# Estimates from a network trained on simulations for materials that may not exist

beryllium uranium vanadium oxide (BeUV₂O₈) (P3̄m1) | ML-DFT (r2SCAN) | mean field temperature: 156 K
actinium gadolinium bismuth oxide (AcGdBi₂O₆) (C222) | ML-DFT (r2SCAN) | mean field temperature: 2.29 K